# Neural-network predictions for known or invented materials (not calculations)

ML-HSE06 run on Ba3AgB2IrO9 (P3) finished: birefringence = 0.181